Ti3Sb3Te4Se2 (space group P4/mmm) by ML-r2SCAN+U => bare plasma frequency ω_pl 3.27 eV
Pu3Pd2Ge7 (space group Cmmm) by ML-DFT-r2SCAN => bare plasma frequency ω_pl 2.20 eV
Ti6Mg7Zn16 (space group Fm-3m) by ML-DFT-r2SCAN => bare plasma frequency ω_pl 2.20 eV
SrErGe5IrRh2 (space group Pnma) by ML-DFT-r2SCAN => bare plasma frequency ω_pl 3.32 eV
VNiRhGe (space group I-4m2) by ML-DFT-r2SCAN => bare plasma frequency ω_pl 2.49 eV
Y6Pd2Cu (space group Immm) by ML-DFT-r2SCAN => bare plasma frequency ω_pl 1.62 eV
Ga2AgPd3Pt6 (space group F-43m) by ML-DFT-r2SCAN => bare plasma frequency ω_pl 4.26 eV
Dy3Y6Sc2Al20 (space group C2/c) by ML-r2SCAN, from the Fermi surface => average unscreened plasma frequency 2.55 eV
Ca2Zn3 (space group Fdd2) by ML-DFT-r2SCAN => bare plasma frequency ω_pl 3.73 eV
Ba2AgSn4Ge3 (space group P-4m2) by ML-DFT-r2SCAN => bare plasma frequency ω_pl 4.24 eV
HfCuAl (space group P-62m) by ML-DFT-r2SCAN => bare plasma frequency ω_pl 2.17 eV
Ta3C2As (space group P6_3/mmc) by ML-DFT-r2SCAN => bare plasma frequency ω_pl 4.40 eV
TaCd3Po3Pt3 (space group Pmmm) by ML-r2SCAN, from the Fermi surface => average unscreened plasma frequency 3.06 eV
PdTa2Se6 (space group P2/c) by ML-r2SCAN+rVV10 => bare plasma frequency ω_pl 1.35 eV
NaTbBi (space group Pnma) by ML-r2SCAN+rVV10 => bare plasma frequency ω_pl 2.00 eV
Na5Ca5La6AsN3 (space group P-3m1) by ML-DFT-r2SCAN => r2SCAN plasma frequency 2.25 eV
Sc16Ir9Rh3 (space group P31m) by ML-DFT-r2SCAN => bare plasma frequency ω_pl 2.47 eV
Rh2MnB (space group Fm-3m) by ML-DFT-r2SCAN => bare plasma frequency ω_pl 3.99 eV
NiPt6Ge (space group Fmmm) by ML-DFT-r2SCAN => bare plasma frequency ω_pl 4.02 eV
MgPdAg14 (space group C2/c) by ML-r2SCAN, from the Fermi surface => average unscreened plasma frequency 7.20 eV
Lu5Ir (space group C2/m) by ML-DFT-r2SCAN => bare plasma frequency ω_pl 2.47 eV
NiPd3Sb12 (space group R-3) by ML-r2SCAN+rVV10 => bare plasma frequency ω_pl 3.15 eV
Ba4SbP2 (space group I-42d) by ML-r2SCAN+rVV10 => bare plasma frequency ω_pl 1.45 eV
Al2Co3Si4 (space group Cmce) by ML-DFT-r2SCAN => bare plasma frequency ω_pl 3.52 eV
Sr5Mg (space group P4/mmm) by ML-DFT-r2SCAN => bare plasma frequency ω_pl 3.05 eV
BaYPd5Bi2 (space group P4/mmm) by ML-DFT-r2SCAN => bare plasma frequency ω_pl 3.57 eV
Th2Mn3Co8TcAu (space group Amm2) by ML-DFT-r2SCAN => bare plasma frequency ω_pl 2.26 eV
Sr2YSc3Au6 (space group Fm-3m) by ML-r2SCAN, from the Fermi surface => average unscreened plasma frequency 4.69 eV
Y5P4Se (space group C2/m) by ML-DFT-r2SCAN => bare plasma frequency ω_pl 3.50 eV
ScZr3C2S2 (space group R3) by ML-r2SCAN+rVV10 => bare plasma frequency ω_pl 3.64 eV
Ca3V2In2Ga3Pt (space group Immm) by ML-DFT-r2SCAN => bare plasma frequency ω_pl 2.20 eV
Yb3VGeSe8 (space group Pm) by ML-DFT-r2SCAN => bare plasma frequency ω_pl 0.60 eV